Estimates, from a fitted model

For each compound: ML-estimated lattice thermal conductivity κ_L [W/(m K)]; ML-estimated formation energy [eV atom⁻¹]; ML-estimated Debye temperature [K]; ML-estimated indentation hardness [GPa]; ML-estimated thermal conductivity k [W/(m K)]
Bi2Se2.46O0.54: 0.9 -0.47 170 1.03 0.80
Li2CdTe2 [Pnma]: 1.0 -0.87 190 1.07 1.18
Yb0.94Mn4As11.3458P0.7242: 2.7 -0.36 340 5.6 2.38
Mg3.83Ni10.17P7: 3.4 -0.62 420 6.9 8.3
Nb3Au0.85Pt0.15: 6.5 -0.15 270 6.5 8.7
Ta0.81Co0.92Ru0.08Sb: 2.5 -0.29 310 7.2 3.07
NaTbTeI2: 0.9 -1.55 140 1.03 0.65
Li0.3Na0.7AsSe2: 0.73 -0.61 190 0.86 0.81
Sr0.893Ca0.047Fe4Sb12.08: 1.7 -0.19 290 4.29 1.81
KGaGeS4: 1.5 -0.95 230 2.13 1.57
BaHo2Se4: 2.2 -2.22 220 2.51 1.37
cubic CoHf0.8075Pr0.0425Sb [F-43m, No. 216]: 5.9 -0.67 340 8.2 7.3